CrRu3Al2 (space group P4/mmm) by ML-r2SCAN -> interband imaginary permittivity ε″ at 0.5 eV 48
V3NiC (space group C2/m) by ML-r2SCAN -> Debye temperature (ΘD) 571 K
RuMgGe4 (space group I4/mcm) by ML-r2SCAN -> reflectivity (633 nm) 55.3 %
Co3Ga2Si3O12 (space group Ia-3d) by ML-r2SCAN+U shifted to the HSE06 gap -> photon energy hν at the 10 per micron onset of direct absorption 6.06 eV
Sr6TeSe2O3 (space group C2/m) by ML-r2SCAN with spin–orbit coupling -> spin splitting ΔCB 0.0 meV
Hf3Ti6Al18Zn (space group P-42m) by ML-r2SCAN -> density 5.04 g/cm^3
HfCu2Si (space group I-4m2) by ML-r2SCAN -> unscreened Drude plasma energy 3.88 eV
Hf3V2Ni3Pt2W (space group P4/mmm) by ML-r2SCAN -> transport spin polarization Pt -7 %
Zr2CrAg (space group I4/mmm) by ML-r2SCAN -> interband imaginary permittivity ε″ at 1 eV 38.1
MoN(0001) covered by CoAl(110) by ML-r2SCAN+rVV10 (remark: this method failed a lab check) -> wetting angle 72 °
La2Ni4InSn3 (space group P-4m2) by ML-r2SCAN -> Im(ε) at 633 nm 13.2
In0.75Ga0.25Sb–InP0.5Sb0.5 heterointerface, coherently strained to (001)-oriented GaSb by ML-HSE06 with spin–orbit coupling -> estimated energy gap of InP0.5Sb0.5 0.515 eV
Ag2IrCd (space group I4/mmm) by ML-r2SCAN -> reflectivity (650 nm) 57.7 %
CeRuAl (space group P-62m) by ML-r2SCAN -> R at the reflectance dip 53.3 %
Na2PdV2O8 (space group P-1) by ML-HSE06 -> estimated electronic band gap Eg with SOC included 3.04 eV
Ta6Mo3Pt (space group P2_1/m) by ML-r2SCAN -> estimated electronic band gap Eg with SOC included 0.00 eV
GaSnPd5Au5 (space group Amm2) by ML-r2SCAN -> interband imaginary permittivity ε″ at 5 eV 6.08
Zr3Pd3N (space group Fd-3m), V_Pd⁰ defect, Pd-rich by ML-r2SCAN -> ΔEf without atomic relaxation 2.13 eV
Yb4Fe4PtO18 (space group I4/mmm) by ML-r2SCAN+U+rVV10 -> energy by which FM order is favored over the best competing order -3 meV per magnetic atom
MoO2(010) covered by Ca(001) by ML-r2SCAN+rVV10 (remark: this method failed a lab check) -> work of adhesion Wad (at most 2γ_metal) 1.17 J m-2
RaReH9 (space group P63/mmc) by ML-r2SCAN -> in-plane (ab) electron effective mass 1.44 m_e
Rb2TbInCl6 (space group R3) by ML-r2SCAN+rVV10 -> DOS effective mass m*_DOS (holes) 3.06 m_e
SrCrB3O7 (space group Pmma), at 300 K by ML-r2SCAN+U -> thermal diffusivity due to phonons 3.12 mm²/s
MnSiPoSe3S3 (space group P-1) by ML-r2SCAN shifted to the HSE06 gap with spin–orbit coupling -> c-axis refractive index at 589 nm 3.24
BaHfAg4 (space group P6/mmm) by ML-r2SCAN -> fraction of daylight transmitted by a 10-nm-thick film 32.7 %
Mn2Al5Zn (space group P4/mmm) by ML-r2SCAN -> energy by which FM order is favored over the best competing order -15 meV per magnetic atom
Ge3PSe2 (space group P2/m) by ML-r2SCAN -> elastic modulus c33 53 GPa
CsK2Ge2I7 (space group C2/m) by ML-r2SCAN+rVV10 -> energy offset of the second conduction band from the first 0.08 eV
Ba3Eu2Zn6Ge3Pd (space group Fmmm) by ML-r2SCAN -> volume dependence of the magnetic moment, ∂ln m/∂ln V 0.03
Al0.75Ga0.25P–GaAs heterointerface, coherently strained to (001)-oriented AlP by ML-HSE06 with spin–orbit coupling -> estimated energy gap of Al0.75Ga0.25P 2.22 eV
Sr2Ca4Zn9Sn3Rh6 (space group P6/mmm) by ML-r2SCAN -> estimated electronic band gap Eg with SOC included 0.00 eV
GaSeCl7 (space group Pc) by ML-r2SCAN with spin–orbit coupling -> spin-splitting coefficient αVB 0.1053 eV Å